Output of a DFT surrogate for real and hypothetical materials (not simulated directly)

ML-r²SCAN run on CaCu3P in P4/nmm finished: ω_p = 4.47 eV
ML-r²SCAN run on La8V3Te9Se3 in I-4m2 finished: ω_p = 1.34 eV
ML-r²SCAN run on CaPtInSn in Amm2 finished: ω_p = 4.31 eV
ML-r²SCAN run on Na2BeCoTe8 in P42/mmc finished: ω_p = 2.49 eV
ML-r²SCAN run on Al3Ga2 in P4/mbm finished: ω_p = 9.12 eV
ML-r²SCAN run on Zr4TiRu in P4/mcc finished: ω_p = 2.35 eV
ML-r²SCAN run on ZrTaNb3Ga3 in C2 finished: ω_p = 2.96 eV
ML-r2SCAN+rVV10 run on Eu2AgTe3 in Cmcm finished: ω_p = 1.40 eV
ML-r²SCAN run on CaMg6Cu6 in Immm finished: ω_p = 5.58 eV
ML-r²SCAN run on Hf2BP in P63/mmc finished: ω_p = 3.60 eV
ML-r²SCAN run on Mg8CoRh2 in C2/m finished: ω_p = 3.60 eV
ML-r2SCAN+U run on Cu3MgCr4O12 in Im-3 finished: ω_p = 1.21 eV